According to ML-r2SCAN + spin-orbit coupling, monoclinic CdInFeSe2S2 (space group C2, #5) has a coefficient α of the linear-in-k spin splitting in the conduction band of 0.1104 eV Å.
At the ML-r2SCAN shifted to the HSE06 gap level, tetragonal Fr2RbZrOF5 (space group I4mm, #107) shows an ordinary refractive index at 589 nm of 1.58.